Values estimated by a neural network for materials that may not exist.

ML-r2SCAN predicts that In2PdTe4 (space group C2/m) has a universal anisotropy index of 1.99.

ML-r²SCAN with HSE06 band edges predicts that the point defect Sb_{Sn} in Zn2SnGeP4 (space group I-4, tetragonal) (under the most favorable growth conditions for the defect) (remark: further charges may be stable) has a formation energy with Fermi level at valence band top (charge +1) of 0.19 eV.

ML-r²SCAN+rVV10 shifted to the HSE06 gap gives BaNbAlCu2S6 (space group P-1, triclinic) a birefringence at long wavelengths of 0.32.

ML-r2SCAN predicts that Mn2Pd5Al (space group Cmmm, orthorhombic) has a width of hyperbolic range of 0.000 eV.

ML-r²SCAN+rVV10 predicts that TcTeSBr (space group P21/c, monoclinic) has a vibrational free energy (1000 K) of -388 meV/atom.

ML-r2SCAN gives Mg8Sc4Ga4Pd2Au3 (space group R-3m, rhombohedral) a bulk over shear modulus of 2.00.

ML-r2SCAN predicts that BaZn2N2 (space group I4/mmm) has a universal anisotropy index of 0.76.

ML-r²SCAN+rVV10 and r²SCAN gives Li2Sc3GaAg2Se8 (space group C2, monoclinic) a strongest infrared line's intensity of 1102 km/mol.